Machine-learning estimates, not calculations

monoclinic hafnia, Nb_{Hf}-Cu_{i} | surrogate HSE06 hybrid DFT | pair binding energy for Nb_{Hf} (q = +1) + Cu_{i} (q = +2) → (Nb_{Hf}–Cu_{i}) (q = +3) (positive = bound): -0.32 eV
4H-silicon carbide, As_{Si}-O_{Si} | ML-predicted HSE06 hybrid DFT | pair binding energy for As_{Si} (q = +1) + O_{Si} (q = 0) → (As_{Si}–O_{Si}) (q = +1) (positive = bound): 0.52 eV